Estimates from a network trained on simulations for possibly hypothetical materials (not calculations):

We ran ML-r²SCAN+rVV10 on Ni1 Rh1 Sb2 Y1 [P4/nmm] and found that its elastic constant (C66) is 38.7 GPa.
When Ir1 Ti1 Zn2 [I4/mmm] is calculated with ML-r2SCAN meta-GGA, the elastic constant (C66) is 97.8 GPa.
We ran ML-r²SCAN+rVV10 on Ba2Sc2Ge2O [I4/mmm] and found that its elastic constant (C66) is 77.9 GPa.
We ran ML-r2SCAN meta-GGA on Al2 Co1 Ir2 Ni1 Rh2 [P-4m2] and found that its elastic constant (C66) is 68.7 GPa.
When Sr3Ag3Ga [C2/m] is calculated with ML-r2SCAN meta-GGA, the elastic constant (C66) is 15.4 GPa.
When Ag2 B6 H10 I2 N2 S2 [P-1] is calculated with ML-r²SCAN+rVV10, the elastic constant (C66) is 8.3 GPa.
We ran ML-r2SCAN meta-GGA on B2 Fe1 Gd1 [Pnma] and found that its elastic constant (C66) is 115.1 GPa.
When Ca2 Co2 Ge4 O13 [P2$_1$/m] is calculated with ML-r²SCAN+U, the elastic constant (C66) is 49.1 GPa.
We ran ML-r2SCAN meta-GGA on Ca1 Fe2 Zn10 [Fmmm] and found that its elastic constant (C66) is 36.9 GPa.
When La2Ag4Al5 [Fmmm] is calculated with ML-r2SCAN meta-GGA, the elastic constant (C66) is 44.9 GPa.
When In6 Mg1 Y5 [Immm] is calculated with ML-r2SCAN meta-GGA, the elastic constant (C66) is 42.7 GPa.
We ran ML-r2SCAN meta-GGA on Cu1 O8 P2 Sn1 [P2$_1$/m] and found that its elastic constant (C66) is 34.6 GPa.
When CsLaSiO4 [P212121] is calculated with ML-r2SCAN meta-GGA, the elastic constant (C66) is 34.0 GPa.
When Mn2 O8 Se3 [C2/c] is calculated with ML-r²SCAN+U, the elastic constant (C66) is 18.1 GPa.
When C2 Co1 Fe3 Si4 Y4 [P4/mmm] is calculated with ML-r2SCAN meta-GGA, the elastic constant (C66) is 88.7 GPa.
When Ba2Ag2PoSe2 [C2/m] is calculated with ML-r²SCAN+rVV10, the elastic constant (C66) is 18.3 GPa.
When Ba1 Be2 P2 Sb2 Sr3 [I4/mmm] is calculated with ML-r²SCAN+rVV10, the elastic constant (C66) is 43.6 GPa.
When C$_2$H$_3$NaS$_3$ [P2$_1$/c] is calculated with ML-r²SCAN+rVV10, the elastic constant (C66) is 5.5 GPa.
We ran ML-r²SCAN+U+rVV10 on F5 Mn1 [P2$_1$] and found that its elastic constant (C66) is 13.1 GPa.
We ran ML-r2SCAN meta-GGA on Cu2CdGeTeS3 [Cm] and found that its elastic constant (C66) is 16.1 GPa.
We ran ML-r2SCAN meta-GGA on La2Y2SiGeC [C2/m] and found that its elastic constant (C66) is 43.7 GPa.
We ran ML-r²SCAN+rVV10 on C6H10HfN8O [P-1] and found that its elastic constant (C66) is 11.8 GPa.
When F6 Ir1 Pd1 [P-1] is calculated with ML-r2SCAN meta-GGA, the elastic constant (C66) is 18.9 GPa.
When VAgGe [P4/nmm] is calculated with ML-r2SCAN meta-GGA, the elastic constant (C66) is 56.7 GPa.